Neural-network predictions for possibly hypothetical materials (not calculations).

With ML-r2SCAN meta-GGA, we obtain for Cu4In2O in I4/mmm, #139 a B0 of 114 GPa.

Calculations on VBr3 in P-1 with ML-r2SCAN+U+rVV10 yield a B0 of 19.1 GPa.